Predictions of a model fitted to DFT for real and hypothetical materials (not first-principles results)

formula & space group & case & method & remark & result \\
\hline
Ga₀.₁₈₇₅Al₀.₈₁₂₅N/In₀.₁₂₅Al₀.₅Ga₀.₃₇₅N heterojunction, pseudomorphic on Al₀.₄₃₇₅Ga₀.₅₆₂₅N(0001) & - & - & ML-HSE06 + SOC & this method failed a lab check & band offset CBM(In₀.₁₂₅Al₀.₅Ga₀.₃₇₅N) − CBM(Al₀.₈₁₂₅Ga₀.₁₈₇₅N) -0.90 eV \\
amorphous La86Al14 oxynitride with 5% N & - & - & ML-r2SCAN+rVV10 & a learned potential made the glass & density 5.94 g/cm^3 \\
NaBa₂ReO₆(100) surface & #87 & - & ML-r2SCAN meta-GGA & - & ionization potential 5.36 eV \\
Sb₄Te₃Se₃ & #8 & - & ML-r2SCANh & - & εs 126 \\
Be₃Mn₄Ge₃Se₁₂S & #218 & at 300 K & ML-r2SCAN+U & - & lattice thermal conductivity κ_pure of isotopically pure material 5.9 W m-1 K-1 \\
Ba₂CdO₃ & #71 & Ba self-interstitial (Baᵢ) & ML-r2SCAN with HSE06 band edges & further charges may be stable & (+1/0) donor level above the valence band 2.27 eV \\
interface between PdH and ZnSe (001) & - & - & ML-r2SCAN meta-GGA & - & interface energy E_int 0.49 J m⁻² \\
SrCa2O3 & Immm & F on O's site, in the growth that favours it most & ML-r2SCAN with HSE06 band edges & further charges may be stable & midgap formation energy -0.84 eV \\
K2Pd3Al & R-3m & (10-14) surface & ML-r2SCAN meta-GGA & - & γ_surf 0.60 J m⁻² \\
MnInGeTeO₈ & #65 & - & ML-r2SCAN meta-GGA & - & Tr(κL)/3 of the isotopically pure material at room temperature (BTE, r2SCAN functional) 17.0 W m-1 K-1 \\
a-SiO₂/a-HfO₂ (oxide layer: 75% Ga + 25% Ce) & - & - & ML-r2SCAN meta-GGA & a learned potential made the glass; this method failed a lab check; the HfO2 is largely crystalline & ΔVth -0.109 V \\
SrLaMgSbO₆ & #4 & - & ML-HSE06 hybrid DFT & - & optical permittivity ε_opt 3.71 \\
amorphous Si69Sr23Zr8 oxide & - & - & ML-r2SCAN+rVV10 & a learned potential made the glass & density 3.09 g/cm^3 \\
BiSb₇Te₁₂ & #12 & Bi-site Se (SeBi) & ML-HSE06 hybrid DFT & further charges may be stable & (0/-1) acceptor level above the valence band 0.11 eV \\
Ba₂EuPbO₄(211) surface & #124 & - & ML-r2SCAN+rVV10 & - & γ_surf 0.69 J m⁻² \\
face-centered cubic Pd (111)/cubic Si (110) stack & - & - & ML-r2SCAN+rVV10 & this method failed a lab check & interface separation energy 4.26 J m⁻² \\
InP₀.₅As₀.₅/GaSb₀.₈₁₂₅As₀.₁₈₇₅ heterojunction, pseudomorphic on InAs(110) & - & - & ML-HSE06 + SOC & this method failed a lab check & band offset CBM(GaAs₀.₁₈₇₅Sb₀.₈₁₂₅) − CBM(InAs₀.₅P₀.₅) 0.48 eV \\
AgInSe₂ (silver indium selenide) & #122 & - & ML-r2SCAN meta-GGA & - & direction-averaged coefficient of linear thermal expansion (CLTE) at room temperature 4.7 ppm/K \\
CsZrSnF₇ & #53 & - & ML-PBE0 & without LO-TO splitting & highest Γ-point phonon frequency 587 cm-1 \\
Rh₂O₃ (rhodium(III) oxide) & #206 & (111) surface & ML-r2SCAN meta-GGA & - & ionization potential 5.28 eV \\
cubic ZrO₂ (111)/scheelite ZrGeO₄ (001) stack & - & - & ML-r2SCAN+rVV10 & this method failed a lab check & interface separation energy 2.31 J m⁻² \\
SnGe₂As₃(112̄) surface & #12 & - & ML-r2SCAN+rVV10 & - & γ_surf 0.49 J m⁻² \\
β-Al0.75In0.5Ga0.75O3/β-Al1.5Ga0.5O3 on β-Al1.5Ga0.5O3(010) & - & - & an ML model of a dielectric-dependent hybrid + SOC & this method failed a lab check & band offset VBM(β-Al₀.₇₅In₀.₅Ga₀.₇₅O₃) − VBM(β-Al₁.₅Ga₀.₅O₃) 0.31 eV \\
MgTa2O6 & P-4m2 & - & ML-r2SCAN meta-GGA & - & direction-averaged coefficient of linear thermal expansion (CLTE) at room temperature 5.2 ppm/K \\